Surrogate-model predictions

When MgAl$_{2}$O$_{4}$(100) (Fd$\bar{3}$m) with an AlP(110) (F$\bar{4}$3m) overlayer is calculated with estimated r²SCAN+rVV10, the work of separation is 2.87 J/m².